Neural-network predictions for real and hypothetical materials

At the ML-DFT (r2SCAN) level, Tl3BiCl6 (space group P21/c) shows an electronic permittivity by r2SCAN of 4.2. At the ML-hybrid DFT (HSE06) level, YbMg2O5 (space group Pbam) shows an electronic permittivity of 3.8. According to ML-r²SCAN and r²SCAN+rVV10, Zn4Hg2TeSeS4 (space group C2) has an electronic permittivity of 7.1. According to ML-DFT (r2SCAN), C4H14Na2O9S4 (space group Pc) has an electronic permittivity of 2.5.